Machine-learning estimates, not calculations

Calculations on the Li_Y–Na_i complex in C-type Y2O3 with ML-HSE06 hybrid DFT (remark: shallow levels aren't counted) yield a trap level Et − Ev (0/+) of 0.9 eV.
With estimated HSE06 hybrid DFT, we obtain for Hf on Zn's site next to interstitial Zn in zinc-blende ZnS in F-43m (remark: shallow levels aren't counted) a trap level Et − Ev (+/2+) of 2.41 eV.
With surrogate HSE06 hybrid DFT, we obtain for the P_Zr–Te_O complex in HfZrO4 in #7 (an ordered alloy) (remark: shallow levels aren't counted) a trap level Et − Ev (5+/7+) of 0.74 eV.
Calculations on F on Si's site next to a vacancy of C in 4H-SiC in P63mc with ML-HSE06 hybrid DFT (remark: shallow levels aren't counted) yield a trap level Et − Ev (-/0) of 2.11 eV.
Calculations on the Cl_O–Be_i complex in A-La2O3 with estimated HSE06 hybrid DFT (remark: shallow levels aren't counted) yield a trap level Et − Ev (+/3+) of 3.82 eV.
With estimated HSE06 hybrid DFT, we obtain for a pair made of a La-for-Ga substitution and an interstitial vanadium atom in GaN (remark: shallow levels aren't counted) a trap level Et − Ev (2+/3+) of 1.27 eV.
Calculations on the Zn_Mo–S_i complex in 2H-MoS2 with estimated HSE06 hybrid DFT (remark: shallow levels aren't counted) yield a trap level Et − Ev (2-/-) of 1.33 eV.
Calculations on the C_O–V_O complex in Cu2O in #224 with ML-estimated HSE06 hybrid DFT (remark: shallow levels aren't counted) yield a trap level Et − Ev (-/0) of 0.98 eV.
With ML-estimated HSE06 hybrid DFT, we obtain for the C_B–Ti_B complex in cubic BAs in #216 (remark: shallow levels aren't counted) a trap level Et − Ev (0/+) of 1.14 eV.
Calculations on the Ga_Sn–Hf_Sn complex in tetragonal SnO with estimated HSE06 hybrid DFT (remark: shallow levels aren't counted) yield a trap level Et − Ev (-/0) of 0.22 eV.
With estimated HSE06 hybrid DFT, we obtain for the Cl_i–K_i complex in wurtzite BeO (remark: shallow levels aren't counted) a trap level Et − Ev (2-/0) of 8.33 eV.
With ML-HSE06 hybrid DFT, we obtain for the Mg_Ge–W_Ge complex in tetragonal GeO2 (remark: shallow levels aren't counted) a trap level Et − Ev (-/0) of 3.51 eV.